# Properties predicted by machine learning for known or invented materials (not first-principles results)

We ran ML-r2SCAN on Cu6 P2 S8 Sn1 (space group P-4m2, tetragonal) (300 K) and found that its frequency below which heat is carried (50%) is 33.1 cm-1.
We ran ML-r2SCAN on Sr2B2O5 (space group P212121) (at 300 K) and found that its frequency below which heat is carried (50%) is 48.1 cm-1.
We ran ML-r²SCAN+rVV10 on Al2 S2 Se1 (space group I4<sub>1</sub>md, tetragonal) (300 K) and found that its frequency below which heat is carried (50%) is 35.6 cm-1.
When Ba2GeSbAs (space group Cmc21) (at 300 K) is calculated with ML-r²SCAN+rVV10, the frequency below which heat is carried (50%) is 28.3 cm-1.
We ran ML-r2SCAN on Cu2 S2 Si1 Te2 Zn1 (space group Fmm2, orthorhombic) (300 K) and found that its frequency below which heat is carried (50%) is 35.3 cm-1.
When C22H24O6S2 (space group P-1) (at 300 K) is calculated with ML-r²SCAN+U, the frequency below which heat is carried (50%) is 47.9 cm-1.
When B3 Bi1 S6 (space group P1, triclinic) (300 K) is calculated with ML-r²SCAN+rVV10, the frequency below which heat is carried (50%) is 46.4 cm-1.
When Cr1 Ge6 S14 Si2 (space group P1, triclinic) (300 K) is calculated with ML-r2SCAN, the frequency below which heat is carried (50%) is 34.3 cm-1.
We ran ML-r²SCAN+rVV10 on S3 Sc2 (space group P2<sub>1</sub>/m, monoclinic) (300 K) and found that its frequency below which heat is carried (50%) is 60.5 cm-1.
When K3 Na2 P3 Sn1 (space group Cmce, orthorhombic) (300 K) is calculated with ML-r²SCAN+rVV10, the frequency below which heat is carried (50%) is 35.0 cm-1.
When As1 Mg1 O6 V1 (space group P-31c, trigonal) (300 K) is calculated with ML-r²SCAN+U, the frequency below which heat is carried (50%) is 85.8 cm-1.
We ran ML-r2SCAN on Pb2(BO3)Br (space group P321) (at 300 K) and found that its frequency below which heat is carried (50%) is 31.3 cm-1.
When I1 La7 Ni3 O13 (space group F-43c, cubic) (300 K) is calculated with ML-r²SCAN+U, the frequency below which heat is carried (50%) is 47.6 cm-1.
When Ga1 Hg1 P1 Se1 (space group R3m, rhombohedral) (300 K) is calculated with ML-r²SCAN+rVV10, the frequency below which heat is carried (50%) is 70.7 cm-1.
When SrMg5P4 (space group P-3m1) (at 300 K) is calculated with ML-r2SCAN, the frequency below which heat is carried (50%) is 79.6 cm-1.
We ran ML-r2SCAN on O15 Ta2 V4 (space group P4/n, tetragonal) (300 K) and found that its frequency below which heat is carried (50%) is 54.0 cm-1.